Task: estimate the ML-r²SCAN result for Cr and Zr on each other's sites in Zr4Ta4CrPd3 (Pm) (charge: 0).
Answer: swap energy ΔE$_{swap}$ for two nearby atoms 0.81 eV

Q: What does ML-r²SCAN+rVV10 give for Cs$_2$NaTlBi$_2$ (Ibam)?
A: The electron effective mass m* is 0.55 mₑ.

Q: What does ML-r²SCAN with hybrid band edges give for an amorphous Y$_{0.8}$Dy$_{0.2}$O$_{1.29}$N$_{0.14}$/4H-SiC stack (remark: a learned potential made the glass; this method failed a lab check; 4f levels left out)?
A: The conduction band offset ΔE$_c$ (positive if lower in the semiconductor) is -0.11 eV.

Q: What does ML-r²SCAN give for Ru$_3$IrSb$_9$Te$_3$ (R3)?
A: The electron effective mass m* is 0.83 mₑ.

Task: estimate the ML-r²SCAN result for the crystalline Hf$_3$ScN$_4$–amorphous HfSiO$_4$ interface (remark: a learned potential made the glass).
Answer: work of separation W$_{sep}$ without relaxation 1.28 J m-2

Task: estimate the ML-r²SCAN+rVV10 result for melt-quenched amorphous Y$_2$O$_3$-doped HfO$_2$ (21.2 mol% Y$_2$O$_3$) (remark: a learned potential made the glass).
Answer: modulus of elasticity in tension 136 GPa

Q: What does ML-r²SCAN and r²SCAN+rVV10 give for La2Te3 (R-3)?
A: The optical dielectric constant is 7.71.

Q: What does ML-HSE06 give for C on N's site in YPa3N6 (Ia-3) (remark: further charges may be stable)?
A: The E(0/+) - E$_{VBM}$ is 0.77 eV.

Task: estimate the ML-HSE06 with spin–orbit coupling result for GaP0.5Sb0.5/In0.5Ga0.5P on Ge(110) (remark: this method failed a lab check).
Answer: valence band offset ΔE$_v$ (positive if lower in the second layer) 0.85 eV

Task: estimate the ML-r²SCAN with HSE06 band edges result for PtSn$_2$ in contact with Si(100), with Ti segregation (remark: this method failed a lab check).
Answer: Φ$_{Bn}$ 0.51 eV

Task: estimate the ML-r²SCAN result for AcN (R$\bar{3}$m).
Answer: shear modulus 38.3 GPa

Task: estimate the ML-HSE06 result for YSe$_2$ (P$\bar{4}$3n).
Answer: predicted band gap 0.00 eV